Surrogate-model predictions

Crystal, Symmetry, System, Theory, Result
InGaZnO4, P2/m, "Al on In's site next to O on Zn's site, an ordered alloy", ML-estimated HSE06, "association energy (Al_In[0] + O_Zn[2+] -> (Al_In-O_Zn)[2+], > 0 is attractive) 0.28 eV"
alpha-SnO, P4/nmm, S on O's site next to a vacancy of Sn, ML-HSE06, "association energy (S_O[0] + V_Sn[2-] + h⁺ -> (S_O-V_Sn)[-], > 0 is attractive) 1.12 eV"
sapphire (Al₂O₃), -, complex formed by a beryllium-for-aluminum substitution and a tungsten-for-aluminum substitution, ML-predicted HSE06, "association energy (Be_Al[-] + W_Al[0] -> (Be_Al-W_Al)[-], > 0 is attractive) 0.19 eV"
wurtzite GaN, P63mc, Hf on Ga's site next to interstitial Ga, ML-predicted HSE06, "association energy (neutral defects, > 0 is attractive) 0.65 eV"
hexagonal BN, -, complex formed by a potassium-for-boron substitution and cobalt at an interstitial site, ML-estimated HSE06, "association energy (neutral defects, > 0 is attractive) 5.58 eV"
alpha-Ge, -, complex formed by titanium at a substitutional site and the vacancy, ML-HSE06, "association energy (Ti_Ge[0] + V_Ge[0] -> (Ti_Ge-V_Ge)[0], > 0 is attractive) 0.82 eV"
4H-SiC, P6₃mc, complex formed by a cadmium-for-carbon substitution and nitrogen at an interstitial site, ML-predicted HSE06, "association energy (Cd_C[2-] + Nᵢ[0] -> (Cd_C-Nᵢ)[2-], > 0 is attractive) 0.3 eV"
zinc-blende GaAs, F-43m, Li on Ga's site next to Zn on Ga's site, estimated HSE06, "association energy (Li_Ga[0] + Zn_Ga[-] + h⁺ -> (Li_Ga-Zn_Ga)[0], > 0 is attractive) 0.22 eV"